Machine-learning estimates, not calculations

Mg(101̄0)/IrO₂(110) by ML-estimated r²SCAN+rVV10 => work of separation 3.73 J/m2
In(001)/hexagonal MoS₂(0001) by ML-estimated r²SCAN+rVV10 (remark: this method failed a lab check: work of separation) => work of separation 0.41 J/m2
Al(100)/VP(101̄0) by ML-estimated r²SCAN+rVV10 => work of separation 2.09 J/m2
I4/mcm Pt3Ge(101) on P4/nmm LaOCl(001) by ML-estimated r²SCAN+rVV10 (remark: this method failed a lab check: work of separation) => work of separation 0.48 J/m2
KO(010)/Cu₂SnS₃(010) by ML-estimated r²SCAN+rVV10 => work of separation 0.69 J/m2
HfIr₃(110)/NiS(112̄0) by ML-estimated r²SCAN+rVV10 => work of separation 3.07 J/m2
K(110) on MgF2(100) (rutile structure) by ML-estimated r²SCAN+rVV10 (remark: this method failed a lab check: a work of adhesion's change between two substrates) => work of separation 0.39 J/m2
Ti₂AlN(0001)/SrMoO₄(112) by ML-estimated r²SCAN+rVV10 (remark: this method failed a lab check: work of separation) => work of separation 2.93 J/m2
CuAu₃(110)/Pd₄Se(100) by ML-estimated r²SCAN+rVV10 => work of separation 3.11 J/m2
NiAs(101̄1)/MnPt(101) by ML-estimated r²SCAN+rVV10 => work of separation 2.74 J/m2
RbHoS₂(101̄4)/PbTe(111) by ML-estimated r²SCAN+rVV10 => work of separation 0.44 J/m2
Pt₂B(0001)/MgCl₂(0001) by ML-estimated r²SCAN+rVV10 (remark: this method failed a lab check: work of separation) => work of separation 0.34 J/m2